Estimated by a model fitted to DFT

cubic PtAl(110) on a cubic C(110) substrate | ML-predicted r²SCAN+rVV10 (remark: this method failed a lab check: work of separation) | work of separation: 3.7 J/m^2
Fm-3m Co(100) on C2/m Ni3Sn4(20-1) | ML-predicted r²SCAN+rVV10 | work of separation: 3 J/m^2
P4/mmm FePt(001) on I41/amd YSi2(101) | ML-predicted r²SCAN+rVV10 | work of separation: 4.7 J/m^2
orthorhombic ScSi(010) on an orthorhombic FeAl₆(001) substrate | ML-predicted r²SCAN+rVV10 | work of separation: 2.1 J/m^2
cubic SrHg(100) on a hexagonal WC(101̄0) substrate | ML-predicted r²SCAN+rVV10 | work of separation: 2.6 J/m^2
monoclinic Pd₇Se₂(001) on a D022 NbGa₃(112) substrate | ML-predicted r²SCAN+rVV10 | work of separation: 2.9 J/m^2
hexagonal TaB₂(101̄2) on a half-Heusler LiAlSi(110) substrate | ML-predicted r²SCAN+rVV10 (remark: this method failed a lab check: work of separation) | work of separation: 2.5 J/m^2
α-MoB(001) on a cubic YSb(100) substrate | ML-predicted r²SCAN+rVV10 | work of separation: 2.1 J/m^2